# Approximate values from a learned model for materials that may not exist (not first-principles results)

## ZrTe3/4H-SiC(0001)
ML-r2SCAN meta-GGA results
interfacial energy γ: 1.46 J m⁻²

## Rb9Ag2N2O9F3 in P1
ML-HSE06 hybrid DFT results
estimated electronic band gap: 2.43 eV

## PuNiC2 in P4/mmm
ML-r2SCAN meta-GGA results
bulk modulus B0: 165 GPa

## Er4SiPo3 in Cmmm, (201) surface
an ML model of the study of adsorption in HSE06 (starting from r2SCAN's structures) results
adsorption energy E_ads of N at the HSE06 level: -1.14 eV

## a-Si0.44Al0.32Ti0.24Ox
ML-r2SCAN meta-GGA results
remark: a learned potential made the glass
formation energy: -3.01 eV/atom

## Sr2SiO4 in P2_1/c, Si vacancy defect, at the defect's most favorable μ limit
ML-r2SCAN with HSE06 band edges results
remark: further charges may be stable
formation energy (EF = Eg/2): 2.42 eV

## Zn2HgSiTe3Se in Cm, Li substituting for Hg, at the defect's most favorable μ limit
ML-r2SCAN+rVV10 with HSE06 band edges results
remark: further charges may be stable
formation energy (EF = Eg/2): 0.00 eV

## Sr3SnO in Pm-3m, (110) face
ML-r2SCAN+rVV10 results
surface energy σ: 0.84 J m⁻²

## AlP0.75As0.25–Al0.6875In0.3125P heterointerface grown on Ge0.90625Sn0.09375(001)
ML-HSE06 + spin-orbit coupling results
remark: this method failed a lab check
valence-band offset (AlAs0.25P0.75 minus In0.3125Al0.6875P): 0.01 eV

## amorphous Ca32Ni29Fe21La18 oxide
ML-r2SCAN meta-GGA results
remark: a learned potential made the glass
low-frequency dielectric constant: 15.7

## Mg6Sc3Cr21Au16 in Cmmm, (010) surface
ML-DFT (PBEsol) results
work function Φ: 4.24 eV

## Pt2Si in I4/mmm, (213) surface
ML-r2SCAN meta-GGA results
work function Φ: 5.14 eV

## In6AlAs7 in Cm
ML-r2SCAN+rVV10 results
estimated electronic band gap: 0.45 eV

## Ba2Mg2Ag in C2/c
ML-r2SCAN meta-GGA results
G: 8.1 GPa

## Tb2Ir2Pt in P2/m, neutral Tb vacancy defect, Tb-rich growth conditions
ML-r2SCAN meta-GGA results
E_f: 4.39 eV

## C10H6Au2O2 in P2
ML-r2SCAN+rVV10 results
average electron effective mass: 1.87 m_0

## GdInIr2O2 in P4/nmm
ML-r2SCAN meta-GGA results
remark: without LO-TO splitting
highest-frequency Γ mode without LO–TO splitting: 521 cm-1

## SrHgSnSe4 in Ama2
ML-r2SCAN and r2SCAN+rVV10 results
static k value: 13.4

## DyErFe3Si2NiGe2 in Cm
ML-r2SCAN meta-GGA results
enthalpy of formation: -0.55 eV/atom

## ZrPd2Zn3 in P4mm
ML-r2SCAN meta-GGA results
estimated electronic band gap: 0.00 eV

## Tl3LaY2S6 in C2/m
ML-r2SCAN meta-GGA results
estimated electronic band gap: 1.97 eV

## Y3NS3 in Pnma, (101) face, from the bulk band edges
ML-r2SCAN meta-GGA results
ionization energy: 5.61 eV

## AsSe2 in C2, (011) face
ML-RPBE results
RPBE ΔE_ads(*H): 0.51 eV

## AgCdGaTe3 in I-42d, H in an interstitial position
ML-r2SCAN+rVV10 with HSE06 band edges results
remark: further charges may be stable
E(0/+1) - E_VBM: 0.82 eV